# Predictions of a model fitted to DFT (not simulated directly)

Li2CrO4 (lithium chromate) (C2/c, No. 15)
functional: ML-r²SCAN
electronic permittivity: 3.3

TaLi5O5 (C2/m, No. 12)
functional: ML-HSE06
electronic permittivity: 3.3

MoZrRb2O6 (I4/mmm, No. 139)
functional: ML-r2SCAN+U and HSE06
electronic permittivity: 4.8

PbSn2O4 (P42/mbc)
functional: ML-PBEsol
electronic permittivity: 6.0

NaDyNiWO6 (P21)
functional: ML-r2SCAN+U and HSE06
electronic permittivity: 4.3

TaAu3TeSe2S (P-1, No. 2)
functional: ML-r²SCAN
electronic permittivity by r2SCAN: 8

Hg3V2O6 (P21/c)
functional: ML-r²SCAN
electronic permittivity: 6.2

AlSiS (P-3m1, No. 164)
functional: ML-r²SCAN
electronic permittivity by r2SCAN: 6.7

Nb2Tl4O7 (P-3m1, No. 164)
functional: ML-r²SCAN
electronic permittivity by r2SCAN: 4.6

Hg3BeTe4 (Cm)
functional: ML-r²SCAN
electronic permittivity by r2SCAN: 11

yavapaiite-type BaSnP2O8
functional: ML-r²SCAN
electronic permittivity: 2.8

WMg2SrN4 (Pmn2_1, No. 31)
functional: ML-r²SCAN
electronic permittivity: 4.7